Compound & Method & Remark & Formation energy [eV atom⁻¹] \\
\hline
amorphous Ge11Ga3Sb86 & ML-r2SCAN+D3 & a learned potential made the glass & 0.0 \\
a-Si14.7Ba14.3Y7.7Mg4.1O59.3 & ML-r2SCAN meta-GGA & a learned potential made the glass & -3.2 \\
a-AsSeS (atomic ratio As:Se:S = 25:68:7) & ML-r2SCAN+D3 & a learned potential made the glass & 0.0 \\
a-SiTe & ML-r2SCAN+D3 & a learned potential made the glass & 0.0 \\
a-AsSbTeSe (atomic ratio As:Sb:Te:Se = 52:16:9:23) & ML-r2SCAN+D3 & a learned potential made the glass & 0.0 \\
amorphous Si11Te79Se10 & ML-r2SCAN+D3 & a learned potential made the glass & 0.0 \\
a-GeSbSe (atomic ratio Ge:Sb:Se = 19:9:72) & ML-r2SCAN+D3 & a learned potential made the glass & -0.1 \\
a-AsS (atomic ratio As:S = 56:44) & ML-r2SCAN+D3 & a learned potential made the glass & 0.0 \\
amorphous Ge18Te82 & ML-r2SCAN+D3 & a learned potential made the glass & 0.1 \\
amorphous As28Si3Te61S8 & ML-r2SCAN+D3 & a learned potential made the glass & 0.1 \\
amorphous As oxynitride with 32% N & ML-r2SCAN meta-GGA & a learned potential made the glass & -1.3 \\
amorphous Si51Sc49 oxide & ML-r2SCAN meta-GGA & a learned potential made the glass & -3.3 \\
amorphous As8Sb4Te58Se30 & ML-r2SCAN+D3 & a learned potential made the glass & 0.1 \\
amorphous As51Ga6Se34Te9 & ML-r2SCAN+D3 & a learned potential made the glass & 0.0 \\
a-GeTeSe (atomic ratio Ge:Te:Se = 21:38:41) & ML-r2SCAN+D3 & a learned potential made the glass & 0.0 \\
a-SiSbTeS (atomic ratio Si:Sb:Te:S = 18:11:7:64) & ML-r2SCAN+D3 & a learned potential made the glass & -0.4 \\
amorphous Si85Y15 oxynitride with 29% N & ML-r2SCAN meta-GGA & a learned potential made the glass & -2.4 \\
a-Sc23.6Al16.4O60 & ML-r2SCAN meta-GGA & a learned potential made the glass & -3.4 \\
amorphous Si7Ge11Se82 & ML-r2SCAN+D3 & a learned potential made the glass & -0.1 \\
amorphous Sr68Mg32 oxynitride with 25% N & ML-r2SCAN meta-GGA & a learned potential made the glass & -2.1 \\
a-Mg21.3Ti12.1Ga8.4O58.2 & ML-r2SCAN meta-GGA & a learned potential made the glass & -2.8 \\
a-Si20.7Sc10.9Ti3.5O64.9 & ML-r2SCAN meta-GGA & a learned potential made the glass & -3.1 \\
a-AlAsSbTe (atomic ratio Al:As:Sb:Te = 7:23:33:37) & ML-r2SCAN+D3 & a learned potential made the glass & 0.0 \\
a-Si20Ca12.3Al6.2O61.5 & ML-r2SCAN meta-GGA & a learned potential made the glass & -3.1 \\
amorphous Si69Y31 oxynitride with 39% N & ML-r2SCAN meta-GGA & a learned potential made the glass & -2.4 \\
a-SiAsTe (atomic ratio Si:As:Te = 15:8:77) & ML-r2SCAN+D3 & a learned potential made the glass & 0.1 \\
amorphous As23S65Te12 & ML-r2SCAN+D3 & a learned potential made the glass & 0.0 \\
a-GeSbTe (atomic ratio Ge:Sb:Te = 46:15:39) & ML-r2SCAN+D3 & a learned potential made the glass & 0.1 \\
amorphous Si51Al26Mg23 oxide & ML-r2SCAN meta-GGA & a learned potential made the glass & -3.0 \\
a-Te19.1Ta12.2O68.7 & ML-r2SCAN meta-GGA & a learned potential made the glass & -2.0 \\
a-Si16.1La14.9Mg7.3O61.8 & ML-r2SCAN meta-GGA & a learned potential made the glass & -3.3 \\
amorphous Si62Al28Ti10 oxynitride with 13% N & ML-r2SCAN meta-GGA & a learned potential made the glass & -2.7 \\